Surrogate-model predictions

According to ML-predicted HSE06, As on O's site next to a vacancy of Zn in wurtzite ZnO [P63mc] has an equilibrium binding energy at the conduction band's bottom of 0.62 eV.